ML-r2SCAN gives PbBi2PdO6 (R3, no. 146) an energy spacing of the two uppermost valence bands of 0.282 eV. ML-r2SCAN gives SrGeN2 (I-42d, no. 122) an energy spacing of the two uppermost valence bands of 0.485 eV. ML-r2SCAN predicts that pyrochlore Cd2Sb2O7 has an energy spacing of the two uppermost valence bands of 0.000 eV. ML-r2SCAN+rVV10 gives ordered Sr1.75Ca0.25PtS4 (Pbam, no. 55) an energy spacing of the two uppermost valence bands of 0.000 eV. ML-r2SCAN+rVV10 predicts that Ra3Sb2O (Pbam, no. 55) has an energy spacing of the two uppermost valence bands of 0.002 eV. ML-r2SCAN predicts that Ag2Cu(PO4)F (Pbcn, no. 60) has an energy spacing of the two uppermost valence bands of 0.002 eV. ML-r2SCAN gives BaPF5 (Pbcm, no. 57) an energy spacing of the two uppermost valence bands of 0.001 eV. ML-r2SCAN+rVV10 gives Na3PaGe2Se6 (C2/m, no. 12) an energy spacing of the two uppermost valence bands of 0.403 eV.